These calculated values have been blurred a little, so none is exact

## monoclinic HfO2 (P21/c), Sn on Hf's site next to Sn on Hf's site
approximate HSE06 results
E(+1/0) − E_VBM: 0.11 eV